ML-r²SCAN with HSE06 band edges predicts that WSi₂/F-terminated diamond (110) (remark: this method failed a lab check) has an electron barrier of 1.4 eV.
ML-r²SCAN+rVV10 gives glassy SiBAlON (24.2 at.% Si, 10.7 at.% B, 6.2 at.% Al, 29.5 at.% O and 29.5 at.% N) (remark: a learned potential made the glass) a density of 2.6 g/cm³.
ML-r²SCAN predicts that Ti₄NbIr₃ (No. 47) has a formation energy of -0.8 eV/atom.
ML-r²SCAN with HSE06 band edges predicts that substitutional phosphorus on the tin site (P_Sn) in stannite Cu₂BeSnS₄ (remark: further charges may be stable) has a transition level above valence band (+1/0) of 0.7 eV.
ML-r²SCAN with hybrid band edges gives the WS₂ monolayer/Si₀.₈Sc₀.₂O₁.₉ interface (remark: a learned potential made the glass; this method failed a lab check) an electron barrier of 2.5 eV.
ML-HSE gives substitutional nitrogen on the sulfur site (N_S) in cadmium indium sulfide (No. 82) (remark: further charges may be stable) a transition level above valence band (0/-1) of 1.4 eV.
ML-r²SCAN+rVV10 gives the (310) surface plane of MgSn₂PoTe₂ (No. 62) a surface energy of 0.3 J/m2.
ML-HSE predicts that Ca₂TbSbO₆ (No. 14) (remark: 4f levels left out) has an estimated band gap of 5.7 eV.
ML-r²SCAN gives Ba₉Sr₆Y₁₀W₅O₄₅ (No. 71) a hole mass of 3.1 m_e.
ML-r²SCAN+rVV10 predicts that a RuAl (110) coating on Ta₂B (101) (remark: this method failed a lab check) has a work of separation of 4.6 J/m².
ML-r²SCAN+rVV10 predicts that Ag(001) on KBr(110) (rock salt structure) (remark: this method failed a lab check) has a work of separation of 0.4 J/m².
ML-r²SCAN on a learned potential's paths predicts that V_N migration in Ti₄InSiN₂ (No. 187) (path: the easiest) has a migration barrier of 3.1 eV.
ML-r²SCAN+U predicts that CuGe₂O₅ (No. 11) has a shear modulus of 31 GPa.
ML-r²SCAN+rVV10 gives Hf2C (P-3m1) a bulk modulus of 147 GPa.
ML-r²SCAN gives Ti₃Au/Si (001), with Ge segregated at the interface an interface energy of 0.2 J/m².
ML-r²SCAN predicts that glassy Ti-Hf-Si-O (cation ratio Ti:Hf:Si = 53:26:21) (remark: a learned potential made the glass) has a static dielectric constant of 17.